Machine-learning estimates, not calculations

{"formula": "Ta3AlC2(0001) (P63/mmc) with a Cr(100) (Im-3m) overlayer", "xc": "ML-estimated r2SCAN+rVV10", "work of separation per unit area [J/m²]": 3.76}
{"formula": "I4/mmm In(001) on P6/mmm YB2(10-11)", "xc": "ML-estimated r2SCAN+rVV10", "work of separation per unit area [J/m²]": 1.81}
{"formula": "Ta2C(01-11) (P-3m1) with a Mo2N(100) (I41/amd) overlayer", "xc": "ML-estimated r2SCAN+rVV10", "work of separation per unit area [J/m²]": 4.32}
{"formula": "LaNi2(100) (Fd-3m) with a Ta2Se(001) (P4/nmm) overlayer", "xc": "ML-estimated r2SCAN+rVV10", "work of separation per unit area [J/m²]": 1.28}
{"formula": "AgCl(100) (Fm-3m) with a KCl(100) (Fm-3m) overlayer", "xc": "ML-estimated r2SCAN+rVV10", "work of separation per unit area [J/m²]": 0.36}
{"formula": "WSe2(0001) (P63/mmc) with a SrSn(010) (Cmcm) overlayer", "xc": "ML-estimated r2SCAN+rVV10", "remark": "this method failed a lab check: work of separation", "work of separation per unit area [J/m²]": 0.66}
{"formula": "P63/mmc Ru(10-10) on P4/nmm BiOCl(001)", "xc": "ML-estimated r2SCAN+rVV10", "remark": "this method failed a lab check: work of separation", "work of separation per unit area [J/m²]": 0.76}
{"formula": "Pm-3m YPd3(100) on Fd-3m CoCr2O4(100)", "xc": "ML-estimated r2SCAN+rVV10", "remark": "this method failed a lab check: work of separation", "work of separation per unit area [J/m²]": 2.99}
{"formula": "Li3N(11-20) (P6/mmm) with a MoO3(100) (Pnma) overlayer", "xc": "ML-estimated r2SCAN+rVV10", "work of separation per unit area [J/m²]": 1.66}
{"formula": "Si3Ge(112) (P-4m2) [diamond structure (110)] with a NbB(001) (Cmcm) overlayer", "xc": "ML-estimated r2SCAN+rVV10", "remark": "this method failed a lab check: work of separation", "work of separation per unit area [J/m²]": 3.21}
{"formula": "Cu2ZnGeSe4(101) (I-42m) with a FeAl6(100) (Cmcm) overlayer", "xc": "ML-estimated r2SCAN+rVV10", "remark": "this method failed a lab check: work of separation", "work of separation per unit area [J/m²]": 1.5}
{"formula": "AuSn4(010) (Ccce) with a Nb(100) (Im-3m) overlayer", "xc": "ML-estimated r2SCAN+rVV10", "work of separation per unit area [J/m²]": 3.06}
{"formula": "AuSn4(001) (Ccce) with a NiSi2(111) (Fm-3m) overlayer", "xc": "ML-estimated r2SCAN+rVV10", "work of separation per unit area [J/m²]": 1.43}
{"formula": "Cs2PtCl6(100) (Fm-3m) with an IrO2(110) (P42/mnm) overlayer", "xc": "ML-estimated r2SCAN+rVV10", "remark": "this method failed a lab check: work of separation", "work of separation per unit area [J/m²]": 0.34}
{"formula": "Sr(001)/NaF(001) interface", "xc": "ML-estimated r2SCAN+rVV10", "remark": "this method failed a lab check: a work of adhesion's change between two substrates", "interface separation energy [J/m²]": 0.26}
{"formula": "Ti3Al(10-10) (P63/mmc) with a SrPd2(111) (Fd-3m) overlayer", "xc": "ML-estimated r2SCAN+rVV10", "work of separation per unit area [J/m²]": 2.62}